This document contains no calculations or measurements, only machine-learned estimates of what each named method would give. Some random noise has been added.

Question: For a pair of adjacent defects in Si (Fd-3m) comprising interstitial Ta and Ga on the Si sublattice (remark: all defects neutral), what is the defect-pair binding energy in ML-predicted HSE06? Answer: 1.67 eV.
The neutral complex binding energy obtained with ML-predicted HSE06 for a substitutional Sn atom next to substitutional Zn on the Si site in Si (Fd-3m) is 0.4 eV.
We report the ML-predicted HSE06 binding energy (energy released when two neutral defects form a neutral pair) for Ti occupying one Si site and the Ru-on-Si substitution on neighbouring sites in silicon as about 1.36 eV.
For SiGe containing N on the Ge sublattice and a single Ge vacancy as nearest neighbours, the neutral complex binding energy at the ML-predicted HSE06 level of theory is 1.9 eV.
The ML-predicted HSE06 functional places the cluster binding energy (isolated neutral vacancy and dopants minus the neutral cluster) for a dopant-vacancy complex of composition Se2MgV in Ge at 5.97 eV.
Going by ML-predicted HSE06, the pair binding energy (energy of the isolated neutral defects minus that of the neutral pair) for the first-neighbour pair formed by the Sc interstitial and Ni substituting for Ge in SiGe should be 2.3 eV.
As for the first-neighbour pair formed by S on the Ge sublattice and the B interstitial in germanium, the pairing energy (isolated neutral defects minus neutral pair, positive if bound) with ML-predicted HSE06 comes out at 2.8 eV.
As for a cluster of two B and one Mg substituted next to a vacancy in germanium (remark: all defects neutral), the total cluster binding energy with ML-predicted HSE06 comes out at 1.51 eV.
Here the association energy (energy released on pairing, with all species neutral) for the nearest-neighbour pair of an extra Ni atom between lattice sites and substitutional F on the Si site in Si is given by ML-predicted HSE06 as about 1.9 eV.
We report the ML-predicted HSE06 overall cluster binding energy (all species neutral, positive when more stable than the fully separated parts) for a vacancy whose nearest neighbours include three S in Si (Fd-3m) as 8.24 eV.
If you need the interstitial trapping energy (energy before capture minus energy after, neutral charge states throughout) for a single vanadium interstitial bound to a vacancy decorated with one Bi on adjacent substitutional sites in Ge, ML-predicted HSE06 gives 2.7 eV.
System: vanadium occupying one Ge site as a nearest neighbour of interstitial Zn in SiGe, ordered as zinc blende (the real alloy is random); functional: ML-predicted HSE06; binding energy (drop in energy from two distant neutral defects to one neutral pair): about 1.36 eV.
Based on ML-predicted HSE06, the interstitial trapping energy for the N_i defect bound to a single Be3V defect in silicon (remark: all defects neutral) is estimated at about 3.7 eV.
For the defect-pair binding energy (all species neutral, positive for attraction) of Ge (Fd-3m) with Na at an interstitial site sitting right next to Fe occupying one Ge site, ML-predicted HSE06 yields 1.45 eV.
In the case of a complex of Bi at a site normally held by Ge and one Se atom in place of a host Ge atom at nearest-neighbour separation in germanium, the binding energy (neutral pair relative to its separate neutral parts, positive if bound) from ML-predicted HSE06 is 0.9 eV.
